A machine-learned model estimated all of the following values to approximate the stated functional; they are not calculations or measurements. Some random noise has been added.

This section concerns the (F_O–Sn_Al) defect complex in corundum (Al₂O₃), whose association energy (isolated defects minus complex) for neutral defects in surrogate hybrid DFT (HSE06) is 0.5 eV.
The predicted pairing energy (neutral pair from neutral constituents, positive = bound) for the Fe–C complex (Fe_i–C_N) in GaN, using surrogate hybrid DFT (HSE06), is 3.6 eV.
Using surrogate hybrid DFT (HSE06), we find that the binding energy for one iron atom adsorbed on the sheet in the first coordination shell of lithium on the Mo sublattice in MoS₂ monolayer (remark: all defects neutral) is about 4.4 eV.
The association energy (> 0 is attractive) for neutral defects for a nearest-neighbor Fe_Si–Vac_O pair in sinoite (Si₂N₂O), according to surrogate hybrid DFT (HSE06), is 3.1 eV.
What does surrogate hybrid DFT (HSE06) give for the binding energy of the complex for neutral defects (positive if bound) of a tin–tungsten defect pair (Sn_Hf–Wᵢ) in monoclinic hafnium dioxide (P2₁/c)? 1.1 eV.
